Machine-learning estimates, not calculations

When Os(0001) on TiSi2(111) (C54 structure) is calculated with estimated r²SCAN+rVV10 (remark: this method has passed no lab check, and failed one on pairs that react), the work of separation is 4.14 J/m².
When a film of orthorhombic CuSe2(010) on 413 MAX phase AlTi4N3(0001) is calculated with estimated r²SCAN+rVV10, the work of separation is 3.92 J/m².
When a film of rhombohedral Ni3S2(10-11) on cubic BaNbO3(100) is calculated with estimated r²SCAN+rVV10, the work of separation is 1.87 J/m².
When Sb(0001) on MoC(10−10) (tungsten carbide structure) is calculated with estimated r²SCAN+rVV10 (remark: this method has passed no lab check, and failed one on pairs that react), the work of separation is 0.99 J/m².